Crystal & Space group & System & Method & Remark & Result \\
\hline
Ir(001) coating on BaO-ended BaSnO₃(001) (cubic perovskite structure) & - & - & ML-r²SCAN+rVV10 with HSE06 band edges & - & n-SBH -0.04 eV \\
HfFeRh₂ & #216 & - & ML-r2SCAN & - & plasma frequency ωp 4.25 eV \\
amorphous Sb₄₆Te₄₅S₉ & - & - & ML-r²SCAN+rVV10 & a learned potential made the glass & Young's modulus 21.1 GPa \\
MgScAlS4 & Imma & neutral S vacancy, S-rich & ML-r2SCAN & - & energy of formation 3.64 eV \\
Er2Ni2Sn & Immm & - & ML-r2SCAN & - & bulk modulus 102 GPa \\
BaIn₂As₂ & #166 & calculated at 300 K & ML-r²SCAN+rVV10 & - & monoisotopic lattice thermal conductivity 5.4 W/m·K \\
HfPdGe & #62 & - & ML-r²SCAN, quasi-harmonic to first order & - & direction-averaged linear expansion coefficient αL(300 K) computed with the r2SCAN functional 9.5 ppm/K \\
CdBi₂Te₂S₃ & #15 & - & ML-r²SCAN+rVV10 & without LO-TO splitting & top zone-centre optical mode 283 1/cm \\
Sn₂GeS₄ & #14 & - & ML-r²SCAN+rVV10 & without LO-TO splitting & top zone-centre optical mode 398 1/cm \\
Rb₂ZnSnO₄ & #29 & V_O⁰ defect, O-rich limit & ML-r2SCAN & - & energy of formation 3.13 eV \\
ScPdZnAl & #216 & - & ML-r2SCAN & - & r2SCAN plasma frequency 4.84 eV \\
antimonyl iodide(1 0 1) slab & #62 & - & ML-r2SCAN & - & E_surf 0.12 J/m² \\